Surrogate-model predictions

monoclinic ZrO2, As on Zr's site next to P on O's site; surrogate HSE06; binding energy for As_Zr(+1) + P_O(+7) → As_Zr–P_O(+8) -0.27 eV
theta-Al2O3, Fe substituting for Al next to a Sc atom occupying an Al site; ML-HSE06 (remark: shallow levels aren't counted); ε(-1/-2) above the valence band maximum 6.4 eV
zinc-blende GaP, Nb on Ga's site next to interstitial N; ML-HSE06 (remark: shallow levels aren't counted); position of the +1/0 level above the VBM 1.12 eV
bixbyite In2O3, Mo_i in the +2 charge state; ML-predicted r2SCAN; migration barrier 1.65 eV